Within ML-HSE06 + spin-orbit coupling, the AlAs₁₋ₓSbₓ (x = 0.125)/In₀.₁₂₅Al₀.₆₂₅Ga₀.₂₅P heterojunction grown on GaAs(001) (remark: this method failed a lab check) is found to have a conduction band offset (second layer relative to the first layer) of -0.16 eV.